# Learned estimates of DFT results for known or invented materials (not simulated directly)

We ran ML-r²SCAN on Li3Ca2SbO6 (C2/m) and found that its heat of formation is -2.41 eV atom⁻¹.
When Bi4 Mg1 S7 (#8) is calculated with ML-r2SCAN+rVV10, the heat of formation is -0.63 eV atom⁻¹.